According to ML-r²SCAN, the CoIn2/Ga2AsP (110) metal-semiconductor junction has an interface energy of 0.73 J/m².
At the ML-r²SCAN level, the ZrB2/InAs (001) metal-semiconductor junction shows an interface energy of 1.55 J/m².
According to ML-r²SCAN, Ti3SiC2 on Si(001) has an interface energy of 0.81 J/m².
According to ML-r²SCAN, the Ta5Si3/In2AsP (001) metal-semiconductor junction has an interface energy of 0.97 J/m².